# Predictions of a model fitted to DFT for materials that may not exist (not first-principles results)

ML-HSE06 hybrid DFT gives NaCaZnScSi4O12 (C2) an electronic permittivity of 2.82. ML-r2SCAN0 predicts that KCaIn2Ag2F11 (P21/c) has an electronic permittivity of 2.14. ML-HSE06 hybrid DFT gives Ca3(PO4)2 (R-3m) an electronic permittivity of 2.95. ML-r2SCAN meta-GGA gives Rb2In3Bi3Te2Se8 (P-1, No. 2) an electronic permittivity by r2SCAN of 8.4. ML-r2SCAN meta-GGA gives FePO4 (P2_1/c, No. 14) an electronic permittivity of 3.33. ML-HSE06, on the structure from r2SCAN gives Mn3LaO6 (Ia-3, No. 206) an electronic permittivity of 4.96. ML-r2SCAN and HSE06 gives NaLuTi2O6 (Pmn2_1, No. 31) an electronic permittivity of 5.04. ML-r2SCANh gives ZnInHfN3 (R-3m, No. 166) an electronic permittivity of 7.25. ML-r2SCAN meta-GGA predicts that Sr2ScZn3P17 (P6_422, No. 181) has an electronic permittivity by r2SCAN of 9.8. ML-r2SCAN meta-GGA predicts that Sr5Mg5Zn2Sb8 (R-3m, No. 166) has an electronic permittivity by r2SCAN of 9.7. ML-r2SCAN meta-GGA predicts that C5H5ON3 (P-1, No. 2) has an electronic permittivity by r2SCAN of 2.91. ML-r2SCAN and r2SCAN+rVV10 predicts that Tl2BiInI6 (R3, No. 146) has an electronic permittivity of 6.50. ML-HSE06 hybrid DFT predicts that MgCdP2O7 (C2, No. 5) has an electronic permittivity of 2.77. ML-r2SCAN meta-GGA gives CsI (P4/nmm, No. 129) an electronic permittivity of 2.85. ML-r2SCAN+U+rVV10 and HSE06 gives RbMo3Br7 (Cc, No. 9) an electronic permittivity of 4.17. ML-r2SCAN0 gives Ca3Lu2Mg2Se8 (Fd-3m) an electronic permittivity of 4.86.